a-Si31.2W4.3O43.2N21.3 / ML-r2SCAN with HSE06's shift (remark: a learned potential made the glass; this method failed a lab check) / predicted optical gap E_opt from Tauc extrapolation: 3.94 eV
a-In27.2Al12.9Ca7.6O20.9N31.3 / ML-r2SCAN with HSE06's shift (remark: a learned potential made the glass; this method failed a lab check) / predicted optical gap E_opt from Tauc extrapolation: 2.08 eV
amorphous Si40Y38Al22 oxide / ML-r2SCAN with HSE06's shift (remark: a learned potential made the glass; this method failed a lab check) / predicted optical gap E_opt from Tauc extrapolation: 6.28 eV
amorphous germanium-arsenic-tellurium-selenium (14 at.% Ge, 10 at.% As, 15 at.% Te and 61 at.% Se) / ML-r2SCAN with HSE06's shift (remark: a learned potential made the glass; this method failed a lab check) / predicted optical gap E_opt from Tauc extrapolation: 1.37 eV
amorphous silicon-arsenic-selenium (54 at.% Si, 27 at.% As and 19 at.% Se) / ML-r2SCAN with HSE06's shift (remark: a learned potential made the glass; this method failed a lab check) / predicted optical gap E_opt from Tauc extrapolation: 1.42 eV
a-Al27.3B16Ca2.3O28.8N25.6 / ML-r2SCAN with HSE06's shift (remark: a learned potential made the glass; this method failed a lab check) / predicted optical gap E_opt from Tauc extrapolation: 4.81 eV
a-Al-Si-Hf-O (cation ratio Al:Si:Hf = 35:34:31) / ML-r2SCAN with HSE06's shift (remark: a learned potential made the glass; this method failed a lab check) / predicted optical gap E_opt from Tauc extrapolation: 6.02 eV
a-Zr-Nb-O (cation ratio Zr:Nb = 70:30) / ML-r2SCAN with HSE06's shift (remark: a learned potential made the glass; this method failed a lab check) / predicted optical gap E_opt from Tauc extrapolation: 4.40 eV
amorphous indium-germanium-tellurium (12 at.% In, 22 at.% Ge and 66 at.% Te) / ML-r2SCAN with HSE06's shift (remark: a learned potential made the glass; this method failed a lab check) / predicted optical gap E_opt from Tauc extrapolation: 0.57 eV
a-(Si0.74Hf0.26)O2 / ML-r2SCAN with HSE06's shift (remark: a learned potential made the glass; this method failed a lab check) / predicted optical gap E_opt from Tauc extrapolation: 6.33 eV
a-Hf24Si14.7O29.4N31.9 / ML-r2SCAN with HSE06's shift (remark: a learned potential made the glass; this method failed a lab check) / predicted optical gap E_opt from Tauc extrapolation: 3.65 eV
a-Ga-Zr-O (cation ratio Ga:Zr = 65:35) / ML-r2SCAN with HSE06's shift (remark: a learned potential made the glass; this method failed a lab check) / predicted optical gap E_opt from Tauc extrapolation: 4.59 eV
amorphous Co56K31Na13 oxide / ML-r2SCAN with HSE06's shift (remark: a learned potential made the glass; this method failed a lab check) / predicted optical gap E_opt from Tauc extrapolation: 3.61 eV
amorphous Ge34Se28Te38 / ML-r2SCAN with HSE06's shift (remark: a learned potential made the glass; this method failed a lab check) / predicted optical gap E_opt from Tauc extrapolation: 0.76 eV
amorphous As52Ge38W10 oxide / ML-r2SCAN with HSE06's shift (remark: a learned potential made the glass; this method failed a lab check) / predicted optical gap E_opt from Tauc extrapolation: 4.46 eV
amorphous Hf51P36Ti13 oxide / ML-r2SCAN with HSE06's shift (remark: a learned potential made the glass; this method failed a lab check) / predicted optical gap E_opt from Tauc extrapolation: 4.38 eV
amorphous Sn88Zn8Al4 oxide / ML-r2SCAN with HSE06's shift (remark: a learned potential made the glass; this method failed a lab check) / predicted optical gap E_opt from Tauc extrapolation: 2.20 eV
amorphous calcium-selenium-sulfur (55 at.% Ca, 27 at.% Se and 18 at.% S) / ML-r2SCAN with HSE06's shift (remark: a learned potential made the glass; this method failed a lab check) / predicted optical gap E_opt from Tauc extrapolation: 2.94 eV
a-Te-Nb-Ti-O (cation ratio Te:Nb:Ti = 64:18:18) / ML-r2SCAN with HSE06's shift (remark: a learned potential made the glass; this method failed a lab check) / predicted optical gap E_opt from Tauc extrapolation: 3.57 eV
amorphous aluminum-phosphorus-tellurium-sulfur (21 at.% Al, 8 at.% P, 52 at.% Te and 19 at.% S) / ML-r2SCAN with HSE06's shift (remark: a learned potential made the glass; this method failed a lab check) / predicted optical gap E_opt from Tauc extrapolation: 0.84 eV
amorphous antimony-phosphorus-selenium (17 at.% Sb, 58 at.% P and 25 at.% Se) / ML-r2SCAN with HSE06's shift (remark: a learned potential made the glass; this method failed a lab check) / predicted optical gap E_opt from Tauc extrapolation: 0.91 eV
a-Al-Si-Sr-O (cation ratio Al:Si:Sr = 59:27:14) / ML-r2SCAN with HSE06's shift (remark: a learned potential made the glass; this method failed a lab check) / predicted optical gap E_opt from Tauc extrapolation: 5.95 eV
a-Sc-Zn-Al-O (cation ratio Sc:Zn:Al = 57:30:13) / ML-r2SCAN with HSE06's shift (remark: a learned potential made the glass; this method failed a lab check) / predicted optical gap E_opt from Tauc extrapolation: 4.81 eV
a-Ti-Al-Te-O (cation ratio Ti:Al:Te = 36:33:31) / ML-r2SCAN with HSE06's shift (remark: a learned potential made the glass; this method failed a lab check) / predicted optical gap E_opt from Tauc extrapolation: 3.87 eV
amorphous Si86Ni10Ti4 oxide / ML-r2SCAN with HSE06's shift (remark: a learned potential made the glass; this method failed a lab check) / predicted optical gap E_opt from Tauc extrapolation: 5.21 eV
amorphous gallium-antimony-sulfur (57 at.% Ga, 4 at.% Sb and 39 at.% S) / ML-r2SCAN with HSE06's shift (remark: a learned potential made the glass; this method failed a lab check) / predicted optical gap E_opt from Tauc extrapolation: 1.16 eV
amorphous Ti50Zr36La14 oxide / ML-r2SCAN with HSE06's shift (remark: a learned potential made the glass; this method failed a lab check) / predicted optical gap E_opt from Tauc extrapolation: 4.30 eV
amorphous Mo47Ti31Zn22 oxide / ML-r2SCAN with HSE06's shift (remark: a learned potential made the glass; this method failed a lab check) / predicted optical gap E_opt from Tauc extrapolation: 3.99 eV
amorphous Sb52Nb30Ge10Ni8 oxide / ML-r2SCAN with HSE06's shift (remark: a learned potential made the glass; this method failed a lab check) / predicted optical gap E_opt from Tauc extrapolation: 3.78 eV
amorphous Ge28P62Te10 / ML-r2SCAN with HSE06's shift (remark: a learned potential made the glass; this method failed a lab check) / predicted optical gap E_opt from Tauc extrapolation: 0.77 eV
amorphous antimony-tellurium-sulfur (27 at.% Sb, 17 at.% Te and 56 at.% S) / ML-r2SCAN with HSE06's shift (remark: a learned potential made the glass; this method failed a lab check) / predicted optical gap E_opt from Tauc extrapolation: 1.17 eV
amorphous Lu-doped SrO (13 cation % Lu) / ML-r2SCAN with HSE06's shift (remark: a learned potential made the glass; this method failed a lab check) / predicted optical gap E_opt from Tauc extrapolation: 3.75 eV